rhombohedral AgBa4F10 (R-3m) by ML-r2SCAN+rVV10 -> predicted E_gap 0.41 eV
HfOs–α-Ga2O3(0001) interface by ML-DFT (r2SCAN) -> specific interface energy γ_i -0.78 J/m^2
hexagonal AuCuN7Sc8 (P6/mmm) by ML-DFT (r2SCAN) -> plasma energy ħω_p 2.92 eV
tetragonal Co2CrPt9 (P4/mmm) by ML-DFT (r2SCAN) -> predicted E_gap 0.00 eV
amorphous SiO2/HfO2 interface modified by an oxide layer of 50 at.% Tl and 50 at.% Sr on a cation basis by ML-DFT (r2SCAN) (remark: a learned potential made the glass; this method failed a lab check; the HfO2 is largely crystalline) -> Vth change -1.188 V
amorphous Si68Ta32 oxynitride with 14% N by an ML model of a learned potential -> density (d) 3.95 g/cm³
ZnAgBiF6 (P42nm) by ML-hybrid DFT (HSE06) -> predicted E_gap 4.83 eV
triclinic CdO8V2Zn2 (P-1) by ML-DFT (r2SCAN) -> heat of formation -2.11 eV atom⁻¹
PtGe–Ge(110) interface by ML-r2SCAN with HSE06 band edges (remark: this method failed a lab check) -> electron barrier height 0.69 eV
orthorhombic Co2La3Sn7 (Cmmm) by ML-DFT (r2SCAN) -> heat of formation -0.53 eV atom⁻¹
rhombohedral HfNbO12P3 (R3c) by ML-r2SCAN and r2SCAN+rVV10 -> low-frequency dielectric constant 9.8
Zr2Ta4FeNi (P-4m2) by ML-DFT (r2SCAN) -> plasma energy ħω_p 3.38 eV
melt-quenched amorphous Fe73Co12B15 by ML-DFT (r2SCAN) (remark: a learned potential made the glass; the modulus is about 15% above a fully relaxed glass's) -> elastic modulus 166 GPa
rhombohedral Al7Co2Sr3 (R-3m) by ML-DFT (r2SCAN) -> heat of formation -0.25 eV atom⁻¹
orthorhombic yttrium orthovanadate (Cmcm), Al at the Y position by ML-r2SCAN with HSE06 band edges (remark: further charges may be stable) -> (0/+) donor level above the valence band 1.15 eV
cubic Ca(111)/fluorite-type PtIn2(111) by ML-r2SCAN+rVV10 (remark: this method failed a lab check) -> work of separation 1.94 J/m^2
orthorhombic Ba3N3V (Cmcm) by ML-DFT (r2SCAN) (remark: without LO-TO splitting) -> maximum zone-center phonon frequency (no LO-TO splitting) 746 cm⁻¹
monoclinic Au2La4Rh (C2/m) by ML-DFT (r2SCAN) -> heat of formation -0.73 eV atom⁻¹
glassy 72.3TiO2·21.3SiO2·6.4Ta2O5 by ML-DFT (r2SCAN) (remark: a learned potential made the glass) -> formation energy -2.85 eV atom⁻¹
monoclinic GeS4Ta2 (100) surface (C2/m) by ML-DFT (r2SCAN) -> specific surface energy 0.11 J/m^2
monoclinic H8C11S2Br2N2 (P21/c) by ML-DFT (r2SCAN) -> low-frequency dielectric constant 4.33
Mg2HgS3 (Fdd2), Er on Hg's site by ML-hybrid DFT (HSE06) (remark: further charges may be stable; 4f levels left out) -> (0/+) donor level above the valence band 2.72 eV
ScZnIr (Pnma) by ML-DFT (r2SCAN) -> plasma energy ħω_p 3.83 eV
monoclinic BiPbTl3 (10-2) surface (C2/m) by ML-DFT (r2SCAN) -> specific surface energy 0.29 J/m^2
TaAs (I41md) by ML-hybrid DFT (HSE06) -> predicted E_gap 0.00 eV
ZnTe/MgS0.4375Te0.5625 on GaSb(001) by ML-HSE06+SOC (remark: this method failed a lab check) -> valence-band offset (ZnTe minus MgS0.4375Te0.5625) 0.91 eV
amorphous Si43Sr39Al18 oxide by ML-r2SCAN+rVV10 (remark: a learned potential made the glass) -> formation energy -3.22 eV atom⁻¹
monoclinic BInSe3 (Cc) by ML-DFT (r2SCAN) -> low-frequency dielectric constant 10.5
NbSn2 on In2AsP(001) by ML-r2SCAN with HSE06 band edges (remark: this method failed a lab check) -> electron barrier height 0.01 eV
CuZn(110) on Li2CO3(001) (zabuyelite structure) by ML-r2SCAN+rVV10 (remark: this method failed a lab check) -> work of separation 0.34 J/m^2
Mg3Fe3NbSi2O14 (P321) by ML-r2SCAN+U -> hole effective mass m_h* 5.5 m0
Mn2Co3O8 (P63) by ML-hybrid DFT (HSE06) -> predicted E_gap 2.58 eV